Surrogate-model predictions

ML-r2SCAN+rVV10 run on B2 TiTc(111)/hexagonal titanium(10-10) stack finished: work of separation W_sep = 5.61 J/m2
ML-r2SCAN+rVV10 run on WC-type zirconium monotelluride (11-20)/orthorhombic zirconium digermanide (010) stack finished: work of separation W_sep = 2.31 J/m2
ML-r2SCAN+rVV10 run on Fm-3m PtIn2(110) on F-43m ScNiBi(110) (remark: this method failed a lab check: work of separation) finished: work of separation W_sep = 2.37 J/m2
ML-r2SCAN+rVV10 run on monoclinic CuAl(001)/cubic cobalt monosilicide (100) stack finished: work of separation W_sep = 2.85 J/m2
ML-r2SCAN+rVV10 run on hexagonal hafnium diboride (10-11)/rhombohedral RbSmS2(10-14) stack (remark: this method failed a lab check: work of separation) finished: work of separation W_sep = 1.33 J/m2
ML-r2SCAN+rVV10 run on Pnma Pt2Ge3(100) on I41/amd YVO4(100) (remark: this method failed a lab check: work of separation) finished: work of separation W_sep = 0.89 J/m2
ML-r2SCAN+rVV10 run on monoclinic Pt3Si(110)/cubic ScPt(111) stack finished: work of separation W_sep = 3.24 J/m2
ML-r2SCAN+rVV10 run on L12 CuAu3(110)/perovskite calcium stannate (001) stack (remark: this method failed a lab check: work of separation) finished: work of separation W_sep = 1.65 J/m2
ML-r2SCAN+rVV10 run on double perovskite tricalcium tungstate (010)/perovskite lanthanum lutetium oxide (100) stack finished: work of separation W_sep = 2.57 J/m2
ML-r2SCAN+rVV10 run on P213 RhSi(100) on P63/mmc Hf2S(10-12) finished: work of separation W_sep = 3.45 J/m2
ML-r2SCAN+rVV10 run on cubic iridium(111)/rhombohedral RbLaS2(0001) stack (remark: this method failed a lab check: work of separation) finished: work of separation W_sep = 0.43 J/m2
ML-r2SCAN+rVV10 run on tetragonal V3B2(110)/bcc molybdenum(100) stack finished: work of separation W_sep = 5.19 J/m2
ML-r2SCAN+rVV10 run on R-3c LaAlO3(10-11) on P-3m1 HfS2(0001) finished: work of separation W_sep = 0.29 J/m2
ML-r2SCAN+rVV10 run on hexagonal niobium diboride (10-11)/1T'-MoTe2(001) stack finished: work of separation W_sep = 0.65 J/m2
ML-r2SCAN+rVV10 run on P4/mmm CoPt(101) on P42/mnm SnO2(110) (remark: this method failed a lab check: work of separation) finished: work of separation W_sep = 1.09 J/m2
ML-r2SCAN+rVV10 run on Fm-3m NaCl(100) on P21/c Ca3WO6(001) finished: work of separation W_sep = 0.99 J/m2